Neural-network predictions for real and hypothetical materials.

ML-r²SCAN+U and HSE06 run on MnB4Te7 (space group Cmcm) finished: total intensity of the IR-active modes = 2294 km/mol
ML-r²SCAN+rVV10 and r²SCAN run on WMoSe2S2 (space group P-3m1) finished: total intensity of the IR-active modes = 95 km/mol